Values estimated by a neural network for materials that may not exist (not first-principles results).

Calculations on HfPd4Au4 (I4/mmm, #139) with ML-r²SCAN yield an ε″ (interband, 2 eV) of 22.9.
Calculations on MgPd8Te2 (C2/m, #12) with ML-r²SCAN yield an ε″ (interband, 0.5 eV) of 73.
Calculations on Ir(111) on RhSi(110) (FeSi structure) with ML-r2SCAN+rVV10 (remark: this method failed a lab check) yield an interfacial work of adhesion (bounded above by 2γ of the metal) of 3.81 J m-2.
With ML-r2SCAN+rVV10, we obtain for a film of Co2Si(100) on KNdTe2(0001), lattice match 3 a minimum atom–atom distance between film and substrate of 2.58 Å.
Calculations on Gd3LuV2FeO10 (Cm, #8) with ML-r2SCAN+U yield a volume of 12.2 A^3/atom.
With ML-r²SCAN, we obtain for MgTiNi2Bi2 (I-42d, #122) a largest piezoelectric shear constant d of 4.0 pC/N.
Calculations on the In(101)/KLaTe2(0001) interface with ML-r2SCAN+rVV10 with HSE06 band edges (remark: this method failed a lab check) yield a Schottky barrier height for holes of 0.56 eV.
With ML-r²SCAN, we obtain for PrPt4P12 (Im-3, #204) an ε″ (interband, 0.75 eV) of 32.4.